| compound | space group | case | functional | median group velocity of heat-carrying phonons [km/s] |
|---|---|---|---|---|
| CaAcZnPN4 | I-42m | at 300 K | ML-DFT (r2SCAN) | 2.9 |
| BaZr(PO4)2 | C2/c | at 300 K | ML-DFT (r2SCAN) | 2.3 |
| triclinic CaSi2O5 | - | at 300 K | ML-DFT (r2SCAN) | 4.5 |
| Mn(TeO4)2 | P6/m | at 300 K | ML-r2SCAN+U+rVV10 | 3.0 |
| K6Sn2Sb6Pt | C2 | at 300 K | ML-r2SCAN+rVV10 | 1.4 |
| LiCuIn2Te4 | I-4 | at 300 K | ML-DFT (r2SCAN) | 1.6 |
| Ca2RuGdO6 | P21/c | at 300 K | ML-DFT (r2SCAN) | 3.1 |
| CaIn2SiTe6 | P-1 | at 300 K | ML-r2SCAN+rVV10 | 1.2 |
| Zr2N2O | P-3m1 | at 300 K | ML-DFT (r2SCAN) | 4.0 |
| In2CF2 | P-3m1 | at 300 K | ML-r2SCAN+rVV10 | 2.6 |
| MnGe5Te6 | C2/m | at 300 K | ML-r2SCAN+rVV10 | 1.8 |
| LiAgFe2S4 | Pc | at 300 K | ML-DFT (r2SCAN) | 1.9 |
| Ni2InTaO6 | R3 | at 300 K | ML-r2SCAN+U | 3.1 |
| Ca2LaTaN4 | Pmn21 | at 300 K | ML-DFT (r2SCAN) | 2.7 |
| TlCuHfS3 | Cmcm | at 300 K | ML-DFT (r2SCAN) | 1.9 |
| Ba2SrCa3Se6 | P-1 | at 300 K | ML-r2SCAN+rVV10 | 2.1 |
| CdZr(LaO3)2 | R-3 | at 300 K | ML-DFT (r2SCAN) | 2.5 |
| Zn6Ge3Se4S8 | C2 | at 300 K | ML-DFT (r2SCAN) | 2.4 |
| NbO2F | R3m | at 300 K | ML-DFT (r2SCAN) | 3.6 |
| Sc2O(CrO4) | P-1 | at 300 K | ML-DFT (r2SCAN) | 3.9 |
| CaMnS2 | Pmmn | at 300 K | ML-r2SCAN+U | 3.0 |
| Cl2FeAlO4 | P-3m1 | at 300 K | ML-r2SCAN+U | 4.0 |
| Be2V3O8 | P1 | at 300 K | ML-r2SCAN+U | 4.7 |
| BaSc2S4 | Pnma | at 300 K | ML-DFT (r2SCAN) | 2.8 |